Surrogate-model predictions

{"compound": "diamond cubic Si", "system": "defect pair of lithium in an interstitial position and vanadium in an interstitial position", "method": "ML-predicted hybrid DFT (HSE06)", "remark": "shallow levels aren't counted", "trap level Et − Ev (0/+1) [eV]": 0.89}
{"compound": "HfO2", "system": "Ru atom at an interstitial site in the +2 charge state, monoclinic", "method": "surrogate r2SCAN", "migration barrier [eV]": 3.8}
{"compound": "α-Ge", "system": "Te-on-Ge substitution in the first coordination shell of substitutional Ru on the Ge site", "method": "ML-HSE06", "binding energy (positive if they attract) (Ru_Ge(0) + Te_Ge(+2) → Ru_Ge–Te_Ge(+2)) [eV]": 0.58}
{"compound": "wurtzite GaN", "system": "nearest-neighbor pair of a Fe atom at an interstitial site and substitutional Ca on the Ga sublattice", "method": "estimated HSE06", "binding energy (positive if they attract) (Ca_Ga(-1) + Fe_i(+2) → Ca_Ga–Fe_i(+1)) [eV]": 1.47}
{"compound": "wurtzite ZnO", "system": "Ge-on-Zn substitution and Ta substituting for Zn side by side", "method": "ML-predicted HSE06", "binding energy (positive if they attract) (Ge_Zn(0) + Ta_Zn(+1) → Ge_Zn–Ta_Zn(+1)) [eV]": 0.41}
{"compound": "sphalerite (ZnS)", "system": "Hf on Zn's site next to interstitial Ni", "method": "ML-predicted HSE06", "remark": "shallow levels aren't counted", "transition level above valence band (+1/0) [eV]": 2.49}
{"compound": "4H-SiC", "system": "S_C-Se_C complex", "method": "estimated HSE06", "binding energy (positive if they attract) (Fermi level at the valence band's top) [eV]": -1.77}
{"compound": "α-SnO", "space_group": "P4/nmm", "system": "F_O-Lu_Sn pair", "method": "surrogate HSE06", "binding energy of the neutral pair [eV]": 1.01}
{"compound": "tetragonal SrTiO3", "system": "vacancy of O next to interstitial C", "method": "ML-predicted HSE06", "remark": "shallow levels aren't counted", "transition level above valence band (+6/+4) [eV]": 1.85}
{"compound": "C", "space_group": "Fd-3m", "system": "nearest-neighbour configuration of a vacancy left by a missing C atom and an interstitial F atom", "method": "ML-HSE06", "binding energy with pair and constituents neutral [eV]": 5.77}
{"compound": "orthorhombic Si2N2O", "system": "complex of the C-on-N substitution and Cl at a site normally held by O at nearest-neighbour separation", "method": "surrogate HSE06", "binding energy (positive if they attract) (C_N(-1) + Cl_O(-1) → C_N–Cl_O(-2)) [eV]": -0.35}
{"compound": "cubic Y2O3", "space_group": "Ia-3", "system": "Cl_O-Sr_Y pair", "method": "estimated HSE06", "stabilization energy of the pair in Cl_O(-1) + Sr_Y(-1) → Cl_O–Sr_Y(-2) [eV]": 0.03}